Machine-learning estimates, not calculations

Task: estimate the estimated r2SCAN+rVV10 result for NaI (100)/CaS (100).
Answer: ideal work of separation 0.26 J/m^2

Q: What does estimated r2SCAN+rVV10 give for Ni (110)/Ca (111)?
A: The ideal work of separation is 3.14 J/m^2.